Estimated by a model fitted to DFT

* P-3m1 Ag2F(10-10) on R-3m AgInO2(01-12): ML-predicted r²SCAN+rVV10 (remark: this method failed a lab check: work of separation) work of separation W_sep 1.05 J m-2
* cubic TiN(100) on top of cubic MgPd(100): ML-predicted r²SCAN+rVV10 work of separation W_sep 1.93 J m-2
* W(110)/BeAl2O4(101) stack: ML-predicted r²SCAN+rVV10 (remark: this method failed a lab check: a work of adhesion's change between two substrates) work of separation W_sep 2.09 J m-2
* antifluorite K2Te(110) on top of tetragonal BaSrTi2O6(100) [perovskite (110)]: ML-predicted r²SCAN+rVV10 work of separation W_sep 0.51 J m-2
* P6222 NbGe2(0001) on F-43m GaN(110): ML-predicted r²SCAN+rVV10 (remark: this method failed a lab check: work of separation) work of separation W_sep 2.05 J m-2
* orthorhombic ScAlN2(100) [wurtzite (11-20)] on top of orthorhombic TlAgTe(001): ML-predicted r²SCAN+rVV10 work of separation W_sep 0.79 J m-2
* cubic ScAuSn(110) on top of tetragonal AgInSe2(101): ML-predicted r²SCAN+rVV10 work of separation W_sep 1.33 J m-2
* tetragonal Zr2Si(101) on top of cubic MgAu(100): ML-predicted r²SCAN+rVV10 work of separation W_sep 3.01 J m-2
* Im-3m Nb(100) on Fm-3m HfB12(100): ML-predicted r²SCAN+rVV10 work of separation W_sep 5.33 J m-2
* body-centered tetragonal In(110) on top of cubic CsHgF3(100): ML-predicted r²SCAN+rVV10 (remark: this method failed a lab check: work of separation) work of separation W_sep 1.35 J m-2
* rock-salt LiH(100) on top of rhombohedral NaHoS2(10-11): ML-predicted r²SCAN+rVV10 work of separation W_sep 0.39 J m-2
* Fm-3m Pt(111) on Im-3m Fe(111): ML-predicted r²SCAN+rVV10 work of separation W_sep 4.58 J m-2
* Cu3Au(111) on BN(0001) (layered boron nitride structure): ML-predicted r²SCAN+rVV10 (remark: this method failed its lab check) work of separation W_sep 0.47 J m-2
* cubic LuMg(110) on top of WC-type ZrTe(10-10): ML-predicted r²SCAN+rVV10 work of separation W_sep 1.61 J m-2
* Pm-3m VRh3(100) on P63/mmc Ta2AlC(0001): ML-predicted r²SCAN+rVV10 work of separation W_sep 6.23 J m-2
* Re(0001) on Al-ended Nb2AlC(0001) (211 MAX structure): ML-predicted r²SCAN+rVV10 (remark: this method has passed no lab check, and failed one on pairs that react) work of separation W_sep 4.44 J m-2
* Re(0001) on Ta2O5(100) (B-type pentoxide structure): ML-predicted r²SCAN+rVV10 (remark: this method failed a lab check: a work of adhesion's change between two substrates) work of separation W_sep 1.3 J m-2
* tetragonal ZnF2(110) on top of cubic MgSe2(110): ML-predicted r²SCAN+rVV10 work of separation W_sep 1.35 J m-2
* monoclinic NbSb2(10-1) on top of monoclinic NbSe3(001): ML-predicted r²SCAN+rVV10 work of separation W_sep 0.49 J m-2
* cubic LaS(100) on top of orthorhombic NiSi(111): ML-predicted r²SCAN+rVV10 work of separation W_sep 2.11 J m-2
* L12 NbIr3(111) on top of cubic YH2(111): ML-predicted r²SCAN+rVV10 work of separation W_sep 2.96 J m-2
* hexagonal Ru(10-11) on top of tetragonal PdHg(101): ML-predicted r²SCAN+rVV10 work of separation W_sep 3.33 J m-2
* P63/mmc Zn(10-10) on P4/mbm V3B2(110): ML-predicted r²SCAN+rVV10 work of separation W_sep 3.68 J m-2
* P63/mmc Pt2Si3(0001) on Fm-3m TbN(100): ML-predicted r²SCAN+rVV10 (remark: this method failed a lab check: work of separation) work of separation W_sep 2.17 J m-2
* Pnma LaAsTe(001) on Pnma BiCuS2(001): ML-predicted r²SCAN+rVV10 work of separation W_sep 0.68 J m-2
* Sr(001) on MoSi2(101) (molybdenum disilicide structure): ML-predicted r²SCAN+rVV10 (remark: this method has passed no lab check, and failed one on pairs that react) work of separation W_sep 2.05 J m-2
* cubic LaMg(111) on top of trigonal HfSe2(0001): ML-predicted r²SCAN+rVV10 (remark: this method failed a lab check: work of separation) work of separation W_sep 1.36 J m-2
* hexagonal InGaO3(0001) on top of orthorhombic Au2O3(100): ML-predicted r²SCAN+rVV10 work of separation W_sep 1.18 J m-2
* C15 YNi2(100) on top of rhombohedral PdCoO2(01-15): ML-predicted r²SCAN+rVV10 work of separation W_sep 3.64 J m-2
* orthorhombic V6Si5(011) on top of tetragonal AgInSe2(101): ML-predicted r²SCAN+rVV10 (remark: this method failed a lab check: work of separation) work of separation W_sep 1.8 J m-2
* tetragonal TeO2(101) on top of cubic BaSe(100): ML-predicted r²SCAN+rVV10 work of separation W_sep 0.7 J m-2
* cubic LiBr(100) on top of defect chalcopyrite ZnAl2Se4(100): ML-predicted r²SCAN+rVV10 work of separation W_sep 0.18 J m-2